- La₃Bi₄ in I-43d: ML-r²SCAN+rVV10 heat of formation -1.08 eV/atom